Estimates, from a fitted model

ML-estimated bulk modulus B [gigapascals]:
Ho3SbB7, 150
BiSrS2Cl, 42
KC9In4, 57
magnesium osmium oxide Mg2Os2O7, 180
Ni0.97Pd0.03 (Fm-3m), 190
CeGeO4 (cerium(IV) germanate), 170
barium titanium scandium oxide Ba2TiScO6, 150
ytterbium bromide Yb3Br, 26
sodium gallium rhodium fluoride Na15Ga2Rh3F30, 46
tin aluminum niobium oxide SnAlNbO, 120
Lu3Si2, 90
Ba0.42Ni4Sb7.5Sn4.5, 80
iron aluminum oxide Fe2.96Al0.02O4, 190
intermetallic LaFe2, 76
copper rhenium oxide Cu0.54Re0.46O2, 47
EuAgSn, 49
holmium nickel selenide Ho2NiSe4, 65
Cd2O0.5Sb0.5, 58
intermetallic Co0.9Pd0.1, 180
tantalum niobium iron oxide TaNbFe2O8, 200
ScPSe3, 33
aluminum oxide Al3O, 100
intermetallic Ni(GaRu)2, 210
intermetallic MnRu3, 250
lanthanum praseodymium nitride La0.9Pr0.1N, 110
Ge3Sb5, 37
ZnC2P2, 34
calcium iron copper arsenide CaFeCuAs2, 67
HgK2I2B2O12, 42
Mn2.16Zn1.84, 90
Na0.9Li0.1H, 21
ruthenium carbide Ru7C3, 310